Estimated by a model fitted to DFT

When a complex of a V_O vacancy and an extra, interstitial Ni atom in theta-Al2O3 is calculated with estimated HSE06, the binding energy of the pair in charge state +1 is 1.14 eV.

We ran ML-predicted HSE06 on a single Ca atom replacing C and the Mn_i defect side by side in diamond and found that its charge-conserving binding energy for Ca_C(0) + Mn_i(+2) → Ca_C–Mn_i(+2) is 3.72 eV.

When Ti replacing a Zr atom beside Na on the Zr site in monoclinic ZrO2 is calculated with estimated HSE06 (remark: shallow levels aren't counted), the ε(+1/-1) measured down from the conduction band edge is 4.54 eV.

We ran ML-estimated HSE06 on P on N's site next to Sr on Ga's site in wurtzite GaN and found that its complex binding energy for total charge +4 is 1.91 eV.

We ran ML-estimated HSE06 on tin in place of one germanium atom paired with a Ge_i interstitial in α-Ge (remark: shallow levels aren't counted) and found that its transition level for +2/0 relative to the VBM is 0.46 eV.

We ran estimated HSE06 on a complex of a vacancy left by a missing Hf atom and the O interstitial at nearest-neighbour separation in monoclinic HfO2 and found that its equilibrium binding energy at the host's own trapped hole's level is 0.66 eV.

We ran estimated r2SCAN on S substituting C and migrating via a C vacancy carrying total charge +1 in SiC (3C) and found that its migration barrier is 4.68 eV.